ZnRh2Sb2O8(OH)2 [P21/c] by ML-HSE06, on the structure from r2SCAN+U -> high-frequency dielectric constant (HSE06) 4.74
Ho3AsS2(101) slab [#71] by ML-r2SCAN+rVV10 -> WF 2.67 eV
Ta7Ca6C14(0001) slab [#148] by ML-GGA-PBEsol -> WF 2.77 eV
NaTi(HI2)I4 [P-1] by ML-r²SCAN -> compression modulus 8.3 GPa
NbMgO4 [#166] by ML-HSE06 -> predicted band-gap energy 2.61 eV
amorphous Hf72Ti15Zr10Al3 oxide by ML-r2SCAN+rVV10 (remark: a learned potential made the glass) -> formation energy per atom (E_form) -3.65 eV atom⁻¹
HgTm2(100) slab [#62] by ML-r²SCAN -> carbon adsorption energy calculated with the r²SCAN functional 1.11 eV
MgSc2Te [#14] by ML-r²SCAN -> shear modulus of elasticity 28.7 GPa
Rb2TiW2SeO12 [C2/m], neutral O vacancy, O-rich by ML-HSE06 -> defect formation enthalpy ΔHf 1.39 eV
Ca3Hf7Ge2 [I-4m2] by ML-r²SCAN -> plasma frequency ωp 2.08 eV
amorphous Zn49In41Sb10 oxide by ML-r²SCAN (remark: a learned potential made the glass) -> εs 14.9
Pd10Mn9Ge8 [#8] by ML-r²SCAN -> predicted band-gap energy 0.00 eV